Approximate values from a learned model for known or invented materials (not first-principles results):

Compound  Symmetry  Case  Method  Work function Φ [eV]
Cu4Au2Ga  Cmmm  (010) surface  ML-DFT-r2SCAN  4.8
AgY$_2$La$_2$  I4/mmm  (100) surface plane  ML-DFT-r2SCAN  3.0
RbPd3Al5  Aem2  (010) surface  ML-DFT-r2SCAN  3.0
Hg$_2$Mo$_8$C$_7$  P3m1  (11$\bar{2}$0) surface plane  ML-DFT-r2SCAN  4.4
ordered NaDyAl$_{1.5}$Ga$_{1.5}$Re  P4/nmm  (102) surface plane  ML-r²SCAN+rVV10  3.6
Sr2LuPt7P3  I-4m2  (116) surface  ML-DFT-r2SCAN  4.1
GaAlNi$_5$  P4/mmm  (102) surface plane  ML-DFT-r2SCAN  4.6
FeGe2  Fm-3m  (211) surface  ML-DFT-r2SCAN  4.6